Approximate values from a learned model for real and hypothetical materials (not first-principles results):

According to ML-r²SCAN+U and HSE06, PtNiO3 (space group R-3) has a max. polar LO freq. of 673 cm-1.

According to ML-DFT (r2SCAN), SnGeSi2 (space group I-42d) has a max. polar LO freq. of 403 cm-1.

At the ML-r²SCAN and r²SCAN+rVV10 level, ZnHgSe2 (space group Pmn21) shows a max. polar LO freq. of 231 cm-1.

According to ML-r²SCAN+rVV10 and r²SCAN, CaBr2 (calcium bromide) (space group P63mc) has a max. polar LO freq. of 263 cm-1.

According to ML-DFT (r2SCAN), wadeite-type TiK2Si3O9 has a max. polar LO freq. of 1158 cm-1.

At the ML-DFT (r2SCAN) level, PtSiAs (space group C2) shows a max. polar LO freq. of 442 cm-1.

According to ML-DFT (r2SCAN), Pr2O2Se (praseodymium oxyselenide) (space group P-3m1) has a max. polar LO freq. of 509 cm-1.

At the ML-r²SCAN+rVV10 and r²SCAN level, LuTeBr (space group Pmmn) shows a max. polar LO freq. of 198 cm-1.

According to ML-r²SCAN and r²SCAN+rVV10, Bi2CsBr7 (space group P-3) has a max. polar LO freq. of 189 cm-1.

At the ML-DFT (r2SCAN) level, MoNa3S3Cl3 (space group Cmc21) shows a max. polar LO freq. of 494 cm-1.

According to ML-r²SCAN and r²SCAN+rVV10, Na3NbTe2Se2 (space group Cmm2) has a max. polar LO freq. of 308 cm-1.

According to ML-DFT (r2SCAN), Pr2C3N6 (space group C2/m) has a max. polar LO freq. of 2266 cm-1.

According to ML-r²SCAN and HSE06, Y3Ga3NiS10 (space group P-1) has a max. polar LO freq. of 417 cm-1.

According to ML-DFT (r2SCAN), Sr2PdP2O8 (space group C2/m) has a max. polar LO freq. of 1181 cm-1.

At the ML-r²SCAN+U and HSE06 level, CuCo3SrRa3F22 (space group Cm) shows a max. polar LO freq. of 698 cm-1.

According to ML-r²SCAN and HSE06, FeS(CN)6 (space group Fm-3m) has a max. polar LO freq. of 2283 cm-1.

According to ML-r²SCAN and r²SCAN+rVV10, SrAg2TiSe3S (space group P1) has a max. polar LO freq. of 422 cm-1.

According to ML-DFT (r2SCAN), MoLi3O3F3 (space group R3) has a max. polar LO freq. of 952 cm-1.

At the ML-r²SCAN+rVV10 and r²SCAN level, GaCdTl2F9 (space group C2/m) shows a max. polar LO freq. of 586 cm-1.

At the ML-r²SCAN+rVV10 and HSE06 level, Rb2TcCl6 (rubidium hexachlorotechnetate(IV)) (space group Fm-3m) shows a max. polar LO freq. of 347 cm-1.

According to ML-r²SCAN and r²SCAN+rVV10, BSF (space group R3m) has a max. polar LO freq. of 1220 cm-1.

At the ML-DFT (r2SCAN) level, CuTbTe2 (space group P21/c) shows a max. polar LO freq. of 175 cm-1.

According to ML-DFT (r2SCAN), CsCH2SO3 (space group P-1) has a max. polar LO freq. of 3097 cm-1.